MnK2Se2S in P1 by ML-HSE06 -> predicted band gap 0.83 eV
AuLa3SiSe7 in P6_3, (10-10) facet by ML-r2SCAN -> ionization potential 5.46 eV